| Crystal | Space group | Case | Functional | Remark | Result |
|---|---|---|---|---|---|
| plutonium disulfide (PuS2) | P-3m1 | V_{S}^0 defect, in the sulfur-rich limit | ML-r2SCAN+rVV10 | - | defect formation enthalpy ΔHf 1.79 eV |
| largely disordered CdLa electrode on a-Al2O3 | - | - | ML-r2SCAN | a learned potential made the glass; this method failed a lab check | effective work function 3.32 eV |
| AuP3Si16Sn12 | P1 | - | ML-r2SCAN | - | bulk modulus 68 GPa |
| xenotime terbium orthophosphate | - | - | ML-HSE06 | - | ε∞ 3.02 |